Crystal; Symmetry; Case; Theory; Remark; Result
hexagonal Ga3InSe4; P63mc; neutral Se-site vacancy (V_Se), Se-rich; ML-r2SCAN+rVV10; -; defect formation enthalpy ΔHf 2.65 eV
Hg2TeBr3; P21/c; -; ML-r2SCAN+rVV10; -; electron effective mass m* 0.76 m₀
tetragonal HfH2(101)/orthorhombic TiO2(100) interface; -; -; ML-r2SCAN+rVV10 with HSE06 band edges; this method failed a lab check; φBn 0.50 eV
K0.5Ag0.5TaO3/Ba0.5Pb0.5ZrO3 on LaScO3(001); -; -; an ML model of a dielectric-dependent hybrid + SOC; this method failed a lab check; conduction band discontinuity ΔEc (positive if higher in Ba0.5Pb0.5ZrO3) 1.03 eV
In0.625Al0.25Ga0.125As/AlAs0.5625Sb0.4375 on In0.5625Al0.4375As(001); -; -; ML-HSE06 + SOC; this method failed a lab check; conduction band discontinuity ΔEc (positive if higher in AlAs0.5625Sb0.4375) 0.67 eV
Mg2IrPt; Cmmm; -; ML-r2SCAN; -; Drude plasma energy ħΩ_p 6.52 eV
Re(0001)/TiSi2(010) (C54 structure) interface; -; -; ML-r2SCAN+rVV10; this method failed a lab check; work of separation W_sep 4.31 J/m2
rhombohedral InGeSe; R-3m; H interstitial (H_i), in the growth that favours it most; ML-r2SCAN+rVV10 with HSE06 band edges; further charges may be stable; defect formation energy at mid-gap 1.57 eV
tetragonal Ir8Pd; I4/mmm; -; ML-r2SCAN; -; bulk elastic modulus 350 GPa
orthorhombic ZnAu2Rh8; Imm2; -; ML-r2SCAN; -; bulk elastic modulus 231 GPa
TbMgB5O10; P21/c; (010) surface, from the bulk band edges; ML-r2SCAN; 4f levels left out; E_vac − E_VBM 7.71 eV
orthorhombic V9NbHfS16; Imm2; -; ML-r2SCAN+D4; -; shear modulus G 55 GPa
amorphous SiO2/HfO2 with an oxide layer of 75% Sn and 25% Zr; -; -; ML-r2SCAN; "a learned potential made the glass; this method failed a lab check; the HfO2 is largely crystalline"; ΔVT -0.057 V
Hf3GeO8; P-1; Hf vacancy; ML-r2SCAN with HSE06 band edges; further charges may be stable; acceptor ionization energy (-1/0) 1.56 eV
rhombohedral Ga6Cu4Si3Ru9Se2; R-3m; -; ML-r2SCAN; -; bulk elastic modulus 160 GPa
orthorhombic Ca5Sb2O2; Ima2; (010) surface plane; ML-r2SCAN+rVV10; -; surface energy 0.84 J/m2
hexagonal BeO(10-10)/rhombohedral SmSI(0001) interface; -; -; ML-r2SCAN+rVV10; this method failed a lab check; work of separation W_sep 0.26 J/m2
orthorhombic YLaSe3; Pnma; (102) surface plane; ML-r2SCAN; -; E_vac − E_VBM 5.47 eV
Ta(110)/NiGe(210) (MnP type) interface; -; -; ML-r2SCAN+rVV10; this method failed a lab check; work of separation W_sep 3.66 J/m2
ScAs2C; P42/mbc; (001) surface; an ML model of the study of adsorption in HSE06+D4 (starting from r2SCAN's structures); -; H adsorption energy (HSE06+D4) -0.32 eV
amorphous Ti–Hf–Zr–O (12.3 at.% Ti, 11.7 at.% Hf, 9.3 at.% Zr and 66.7 at.% O); -; -; ML-r2SCAN+rVV10; a learned potential made the glass; formation energy per atom (E_form) -3.56 eV atom⁻¹
monoclinic SnGaCa2; P21/m; -; ML-r2SCAN; -; estimated electronic band gap 0.00 eV
orthorhombic TiSi(001)/rhombohedral GaF3(10-11) interface, fit 2; -; -; ML-r2SCAN+rVV10 with HSE06 band edges; this method failed a lab check; φBn 1.21 eV
MgTe/In0.1875Al0.6875Ga0.125As on InP(001); -; -; ML-HSE06 + SOC; this method failed a lab check; conduction band discontinuity ΔEc (positive if higher in In0.1875Al0.6875Ga0.125As) -0.47 eV